Output of a DFT surrogate for known or invented materials (not calculations):

Crystal  Space group  System  Method  Remark  Trap level E_t − E_v (0/+) [eV]
sulvanite-type copper vanadium selenide  -  F replacing Se  ML-r²SCAN with HSE06 band edges  further charges may be stable  0.50
orthorhombic CdGeNP  I2₁2₁2₁  P monovacancy  ML-r²SCAN with HSE06 band edges  further charges may be stable  0.88
tetragonal SnIn₂CdAs₄  I4̄2m  In-on-Cd antisite defect  ML-HSE  further charges may be stable  0.37
rhombohedral CdMgSe₂  R3m  Al replacing Mg  ML-r²SCAN+rVV10 with HSE06 band edges  further charges may be stable  2.29
rhombohedral Al₄Nd₃Na₆I₃O₂₄  R3  O monovacancy  ML-DD-RSH-CAM  further charges may be stable; 4f levels left out  2.98
tetragonal SnCdAg₂Te₄  I4̄2m  Tb replacing Ag  ML-r²SCAN+rVV10 with HSE06 band edges  further charges may be stable; 4f levels left out  0.54
Cs2Ni3S4  P63/mmc  Cl on S's site  ML-r²SCAN+rVV10 with HSE06 band edges  further charges may be stable  1.04